# Surrogate-model predictions for materials that may not exist (not first-principles results)

Calculations on Si0.58Al0.36Ta0.06O1.023N0.551 glass with ML-r²SCAN (remark: a learned potential made the glass) yield a form. energy of -2.24 eV/atom. With ML-r2SCAN+rVV10, we obtain for Al0.61La0.17B0.14Hf0.08O0.786N0.503 glass (remark: a learned potential made the glass) an elastic modulus of 130 GPa. Calculations on Zr7BeSn7O29 in I4/mmm with ML-HSE yield an ε_inf of 4.19. With ML-HSE06 with spin–orbit coupling, we obtain for In0.6875Al0.3125As0.75Sb0.25/ZnTe on GaSb(110) (remark: this method failed a lab check) a valence band offset (In0.6875Al0.3125As0.75Sb0.25 relative to ZnTe) of 0.25 eV. Calculations on Fe2Ga2Hf in No. 139 with ML-r²SCAN yield a B0 of 134 GPa. Calculations on Ba3Ca2Zn2 in No. 11 with ML-r²SCAN yield a heat of formation of -0.09 eV/atom. Calculations on TmCu2O4 in C2/c with ML-r2SCAN and HSE06 yield an ε_inf of 5.96. With an ML model of a dielectric-dependent hybrid with spin–orbit coupling, we obtain for the interface of BaTi0.25Zr0.75O3 with BaZrO3 on K0.5Ag0.5NbO3(001) (remark: this method failed a lab check) a valence band offset (BaZr0.75Ti0.25O3 relative to BaZrO3) of 0.12 eV. With ML-r²SCAN, we obtain for Ag5Br2PS4 in No. 38 an effective mass (holes) of 1.34 m_e. Calculations on LiNi3O4 in No. 2 with ML-r²SCAN yield a predicted band gap of 0.04 eV. Calculations on the Gd_Mg defect in FMg2N in No. 141 (in the growth that favours it most) with ML-r2SCAN with HSE06 band edges (remark: further charges may be stable) yield a defect formation energy at mid-gap of 0.78 eV. Calculations on the (103) face of Al2La5Ru12Sc5 in No. 71 with ML-r²SCAN yield a work function of 3.14 eV. Calculations on C10H9ClN4PoS in No. 2 with ML-r2SCAN+rVV10 yield an electron effective mass of 4.3 m_e. Calculations on cubic Pt (111) on rhombohedral SnSb2Te4 (0001) with ML-r2SCAN+rVV10 (remark: this method failed a lab check) yield an ideal work of separation of 1.58 J m-2. Calculations on BaO6Ta2 in No. 55 with ML-HSE yield a predicted band gap of 4.56 eV. Calculations on CaNiF4 in C2/c with ML-r2SCAN+U yield a predicted band gap of 5.07 eV.